# Values estimated by a neural network for known or invented materials (not calculations)

With ML-r2SCAN, we obtain for orthorhombic Ag3Zr12As2PC6 (Cmcm, No. 63) an interband ε2 at 2 eV of 14.8.

With ML-r2SCAN+rVV10, we obtain for orthorhombic IrLi3Br8 (Immm, No. 71) an interband ε2 at 2 eV of 1.29.

With ML-r2SCAN, we obtain for PdMgOAl2 (Imm2) an interband ε2 at 2 eV of 12.6.

With ML-r2SCAN, we obtain for Mg12Co6IrPt2 (I-4m2) an interband ε2 at 2 eV of 19.9.

With ML-r2SCAN, we obtain for monoclinic Pt2Ru2Sc2C (C2/m, No. 12) an interband ε2 at 2 eV of 22.6.

With ML-r2SCAN, we obtain for ScNiPSn (F-43m) an interband ε2 at 2 eV of 18.5.

Calculations on Hf2CuAg3 (P6/mmm) with ML-r2SCAN yield an interband ε2 at 2 eV of 19.6.

With ML-r2SCAN, we obtain for Au2CuSi (Imm2) an interband ε2 at 2 eV of 22.9.

Calculations on hexagonal RuCu12La2Ca2 (P6_3mc, No. 186) with ML-r2SCAN yield an interband ε2 at 2 eV of 17.1.

With ML-r2SCAN, we obtain for Sc3SbTe2 (R-3m) an interband ε2 at 2 eV of 6.9.

With ML-r2SCAN, we obtain for orthorhombic Hf3Pt2Sr (Cmcm, No. 63) an interband ε2 at 2 eV of 16.6.

With ML-r2SCAN, we obtain for cubic Au2CuMg (Fm-3m, No. 225) an interband ε2 at 2 eV of 6.42.

Calculations on tetragonal Ir2MoHf (P4/mmm, No. 123) with ML-r2SCAN yield an interband ε2 at 2 eV of 23.7.

Calculations on orthorhombic GaIn3MnSr (Pmma, No. 51) with ML-r2SCAN yield an interband ε2 at 2 eV of 27.9.

With ML-r2SCAN, we obtain for tetragonal GaAgPt2Y (P4/nmm, No. 129) an interband ε2 at 2 eV of 14.0.

With ML-r2SCAN, we obtain for tetragonal Ru7ScSi2 (I4/mmm, No. 139) an interband ε2 at 2 eV of 28.7.

With ML-r2SCAN, we obtain for tetragonal Fe4Ti4Ge7 (I4/mmm, No. 139) an interband ε2 at 2 eV of 20.4.

Calculations on orthorhombic Ir2La2As (Cmmm, No. 65) with ML-r2SCAN yield an interband ε2 at 2 eV of 19.3.

Calculations on orthorhombic WMo2Ni2N4 (Pbam, No. 55) with ML-r2SCAN yield an interband ε2 at 2 eV of 19.0.

With ML-r2SCAN, we obtain for orthorhombic Sc5Sb2Se3S5 (Pnma, No. 62) an interband ε2 at 2 eV of 5.52.

With ML-r2SCAN, we obtain for NiCo2Au3In3 (P-62m) an interband ε2 at 2 eV of 21.9.

Calculations on orthorhombic IrFe4Zn12Y3 (Amm2, No. 38) with ML-r2SCAN yield an interband ε2 at 2 eV of 20.3.

With ML-r2SCAN, we obtain for tetragonal AlZrPd6 (P4/mmm, No. 123) an interband ε2 at 2 eV of 38.6.

Calculations on Zr2PdNb (Fmmm) with ML-r2SCAN yield an interband ε2 at 2 eV of 23.1.

With ML-r2SCAN, we obtain for La3Mg7In2 (R-3m) an interband ε2 at 2 eV of 19.3.

Calculations on orthorhombic Zn2AuMgLa (Imm2, No. 44) with ML-r2SCAN yield an interband ε2 at 2 eV of 13.5.

Calculations on Sr12Cu6Pt (Im-3) with ML-r2SCAN yield an interband ε2 at 2 eV of 9.3.

With ML-r2SCAN, we obtain for ThIrRu4 (Cmcm) an interband ε2 at 2 eV of 32.0.

Calculations on hexagonal GaAg2Y (P6_3/mmc, No. 194) with ML-r2SCAN yield an interband ε2 at 2 eV of 11.4.

Calculations on tetragonal GaZrMg2 (P4/mmm, No. 123) with ML-r2SCAN yield an interband ε2 at 2 eV of 17.1.

With ML-r2SCAN, we obtain for orthorhombic AuCoZr2 (Amm2, No. 38) an interband ε2 at 2 eV of 21.7.

Calculations on monoclinic Sn5TeO4 (C2/m, No. 12) with ML-r2SCAN+rVV10 yield an interband ε2 at 2 eV of 13.7.